None of the values below was calculated or measured; each is a machine-learned estimate of what the named method would yield. Some random noise has been added.

According to surrogate HSE06, the pair binding strength (energy by which the neutral pair lies below its separate neutral constituents) for a pair of adjacent defects in germanium comprising substitutional Si on the Ge site and substitutional Na on the Ge site equals about 0.23 eV.
Within the surrogate HSE06 approximation, the total binding energy (energy released on assembling the neutral cluster from isolated neutral defects) for the vacancy-dopant cluster Te2Ga2V in silicon takes the value about 8.00 eV.
Property: binding energy (drop in energy from two distant neutral defects to one neutral pair); system: germanium containing the Hf_i defect and Zr at a site normally held by Ge as nearest neighbours; surrogate HSE06 value: about 1.9 eV.
Density functional theory with surrogate HSE06 puts the pair binding strength (energy by which the neutral pair lies below its separate neutral constituents) for SiGe, ordered as zinc blende (the real alloy is random) containing Cd occupying one Ge site and W occupying one Si site as nearest neighbours at 0.4 eV.
For one Cl atom in an interstitial position attached to the vacancy-dopant cluster BV in Ge (Fd-3m) (remark: all defects neutral), the surrogate HSE06 interstitial-to-cluster binding energy is about 3.38 eV.
